Estimates, from a fitted model

For each compound: ML-estimated band gap [electron volts]; ML-estimated mean atomic volume [Å³ per atom]; ML-estimated Debye temperature [K]; ML-estimated T_m [K]; ML-estimated bulk modulus [GPa]
LiB$_{3}$P$_{2}$Se$_{10}$: 2.4, 23.3, 194, 743, 20.8
Rb$_{1.7}$K$_{0.3}$TeCl$_{6}$: 2.5, 30.0, 160, 878, 15.3
SrTm$_{1.88}$Ce$_{0.12}$O$_{4}$: 5.1, 14.41, 403, 2382, 125
Cs2ZrI6: 2.3, 43.9, 107, 1014, 11.3
SmSb0.25Te1.75: 0.54, 30.0, 207, 1564, 59
lithium nitridotungstate: 3.1, 10.05, 529, 1345, 73
Ba3LaMnNbO8: 2.4, 15.17, 378, 2039, 120
Pb$_{0.4}$Ca$_{0.21}$Ba$_{0.09}$Sr$_{0.3}$MoO$_{4}$: 3.5, 14.52, 304, 1440, 70
Li$_{2}$CdSiSe$_{4}$: 2.8, 23.6, 235, 1121, 42.8
triclinic La$_{1.7}$Pr$_{0.3}$Si$_{2}$O$_{7}$ [P-1]: 6.6, 13.22, 448, 1816, 114
K2ZnB14W2: 1.3, 10.29, 651, 2239, 167
Ba$_{0.92}$Sr$_{0.08}$La$_{2}$O$_{4}$: 4.9, 17.72, 333, 2227, 89
NaGe2Mo3O6: 2.0, 12.56, 407, 1394, 118
Cu$_{3}$As$_{7}$O$_{19}$: 2.4, 10.40, 475, 1117, 113
Ag$_{2}$PI$_{3}$O$_{11}$: 3.2, 14.66, 213, 672, 36.8
AgInS$_{1.21}$Se$_{0.79}$: 1.6, 25.3, 188, 1171, 47.6
BaSiZnS$_{4}$: 4.3, 24.4, 270, 1419, 39.0
Rb2ZnH4 [Pnma]: 5.0, 19.24, 218, 606, 14.0
Eu$_{2}$CdSe$_{4}$: 1.6, 27.8, 184, 1426, 58
MnGe2Se4: 1.4, 23.6, 195, 935, 36.0
K$_{0.3}$Na$_{0.7}$Ca$_{2}$Nb$_{3}$O$_{10}$: 3.7, 13.12, 491, 1694, 119
Ga3Ag4TeP3Se17: 2.0, 25.3, 187, 843, 32.7
SbRuS: 1.0, 18.11, 420, 1545, 129
Cs2Nd4SiAg6O12: 2.7, 16.80, 263, 1431, 87